Machine-learning estimates, not calculations

Task: estimate the estimated HSE06 result for an empty P lattice site as a nearest neighbour of one Zr atom in place of a host In atom in zinc-blende InP (F-43m) (remark: shallow levels aren't counted).
Answer: position of the 0/-1 level above the VBM 1.35 eV

Q: What does ML-estimated HSE06 give for the F_P-H_i pair in zinc-blende GaP (F-43m)?
A: The complex binding energy, F_P(0) + H_i(-1) → F_P–H_i(-1) is 1.43 eV.

Task: estimate the surrogate HSE06 result for one Mn atom in an interstitial position and Zn substituting for Si on neighbouring sites in silicon.
Answer: pair binding energy at total charge +1 2.03 eV

Task: estimate the estimated HSE06 result for mobile interstitial Ar carrying total charge 0 in Hf0.5Zr0.5O2 in hafnia's polar orthorhombic form, with Hf and Zr in alternate (001) planes.
Answer: hopping barrier for long-range diffusion 1.51 eV